Surrogate-model predictions for materials that may not exist (not first-principles results)

ML-r2SCAN+rVV10 with HSE06 band edges gives CaO2H2(0001) deposited on LuNbO4(010) a VBO (film − the substrate) of 0.72 eV.

ML-r2SCAN+rVV10 with HSE06 band edges gives LaN(100) deposited on LiF(100) a VBO (film − the substrate) of 5.75 eV.

ML-r2SCAN+rVV10 with HSE06 band edges predicts that Fm-3m SrO(100) on Cm InGa3N4(010) [wurtzite (11-20)] has a VBO (film − the substrate) of -1.51 eV.

ML-r2SCAN+rVV10 with HSE06 band edges gives C2/c Ba2ZnO3(010) on P42/mnm SnO2(100) a VBO (film − the substrate) of 2.78 eV.